Neither calculated nor measured, every value below is a machine-learned model's estimate of what the named method would find. Some random noise has been added.

Applied to the (H(Si) + W(Ge)) complex in zinc-blende SiGe (F-43m, an ordered alloy), ML-predicted HSE06 gives the binding energy (positive if they attract) (between neutral defects) as about 2.1 eV.
With exchange and correlation described by ML-predicted HSE06, the E_bind for neutral defects (positive if bound) for the boron-oxygen pair (B(Si)–O(i)) in zinc-blende SiGe (alloy in an ordered configuration) is 0.51 eV.
Question: For interstitial Zr attached to a vacancy decorated with two Ga on adjacent substitutional sites in Si (silicon), what is the interstitial binding energy (relative to the existing neutral cluster and a distant neutral interstitial, positive if bound) in ML-predicted HSE06? Answer: 2.3 eV.
The binding energy E_b (positive if bound) for neutral defects obtained with ML-predicted HSE06 for the Au_i–Mo_i complex in diamond cubic Si is 0.91 eV.
Density functional theory with ML-predicted HSE06 puts the binding energy E_b (energy cost of separating the pair) for neutral defects for Be on Si's site next to Nb on Si's site in diamond cubic Si (Fd-3m) at 1.88 eV.
Evaluating the association energy (positive = bound) for neutral defects for a Mg_Ge-C_Ge pair in diamond-cubic Ge (Fd3̄m, cubic) with ML-predicted HSE06 gives 1.1 eV.
The ML-predicted HSE06 value of the binding energy of the added interstitial for interstitial Mo held at a vacancy decorated with four Sn on adjacent substitutional sites in diamond cubic silicon (Fd-3m) (remark: all defects neutral) is 1.7 eV.
Method: ML-predicted HSE06; property: binding energy Eb for neutral defects (positive = bound); structure: the Mn–In complex (Mn_i–In_Si) in Si; value: 1.69 eV.
